Machine-learning estimates, not calculations

ML-r²SCAN+rVV10 gives W(110) deposited on MgB-terminated MgB2(10−14) (aluminium diboride type) (remark: this method has passed no lab check, and failed one on pairs that react) a work of separation W_sep of 3.4 J/m². ML-r²SCAN+rVV10 gives Im-3m W(110) on Fm-3m CoO(100) (remark: this method failed a lab check: work of separation) a work of separation W_sep of 1.4 J/m². ML-r²SCAN+rVV10 predicts that P6222 NbGe2(0001)/Pm-3m TiRu(100) has a work of separation W_sep of 4.4 J/m². ML-r²SCAN+rVV10 gives P4/mmm SrNb4O6(001)/Pm-3n V3Ge(100) a work of separation W_sep of 2 J/m². ML-r²SCAN+rVV10 predicts that Fm-3m Co2FeAl(111) on Pm-3m YZn(100) has a work of separation W_sep of 3.9 J/m². ML-r²SCAN+rVV10 predicts that Pnma ZrGe(001) on Fd-3m LaNi2(110) has a work of separation W_sep of 2.8 J/m². ML-r²SCAN+rVV10 gives P-43m Cu3TaTe4(100)/P63/mmc WSe2(0001) a work of separation W_sep of 0.4 J/m². ML-r²SCAN+rVV10 predicts that Fddd BaAu2P4(001)/Pm-3m RbCaF3(100) has a work of separation W_sep of 0.5 J/m². ML-r²SCAN+rVV10 predicts that I41/a HfGeO4(001)/Fm-3m ThO2(111) has a work of separation W_sep of 1.8 J/m². ML-r²SCAN+rVV10 predicts that I4/mmm Na2HgO2(001)/Cmcm La3TaO7(100) has a work of separation W_sep of 1 J/m². ML-r²SCAN+rVV10 gives P-6m2 WC(11-20)/P-3m1 PdTe2(0001) a work of separation W_sep of 1.8 J/m². ML-r²SCAN+rVV10 gives Pt(001) on MgCO3(10−14) (calcite structure) (remark: this method failed a lab check: a work of adhesion's change between two substrates) a work of separation W_sep of 0.6 J/m². ML-r²SCAN+rVV10 predicts that Al3Sc(111) deposited on CoSi2(110) (fluorite type) (remark: this method has passed no lab check, and failed one on pairs that react) has a work of separation W_sep of 2.8 J/m². ML-r²SCAN+rVV10 gives Pm-3m TmAu(100)/Fm-3m GeTe(100) (remark: this method failed a lab check: work of separation) a work of separation W_sep of 2.2 J/m². ML-r²SCAN+rVV10 gives Fmmm Cs2P3(111)/Fm-3m SnF3(100) a work of separation W_sep of 0.4 J/m². ML-r²SCAN+rVV10 gives Pnnm RuSb2(101)/I4/mmm CaO2(001) a work of separation W_sep of 1.5 J/m². ML-r²SCAN+rVV10 predicts that P63/mmc Ti2AlC(0001)/Cmcm ScGe2(021) has a work of separation W_sep of 3.8 J/m². ML-r²SCAN+rVV10 gives Pnma Cr3C(001)/Pmc21 ScAlN2(110) [wurtzite (10-10)] (remark: this method failed a lab check: work of separation) a work of separation W_sep of 3.7 J/m². ML-r²SCAN+rVV10 predicts that Cmc21 Zn2PN3(100)/Cmcm Ta3N5(110) has a work of separation W_sep of 1.6 J/m². ML-r²SCAN+rVV10 predicts that Pnma YF3(010) on C2/m BaBiO3(10-1) has a work of separation W_sep of 1 J/m². ML-r²SCAN+rVV10 predicts that P63/mmc Lu(0001)/Pm-3m YPd3(100) has a work of separation W_sep of 4.5 J/m². ML-r²SCAN+rVV10 gives Pnma BaI2(001)/C2/c ZnSiO3(100) a work of separation W_sep of 1.1 J/m². ML-r²SCAN+rVV10 predicts that Ru(0001) deposited on MgB2(10−11) (aluminium diboride type) (remark: this method has passed no lab check, and failed one on pairs that react) has a work of separation W_sep of 4 J/m². ML-r²SCAN+rVV10 gives P-3m1 TiTe2(0001)/I4/mmm TiAl3(001) a work of separation W_sep of 1.4 J/m².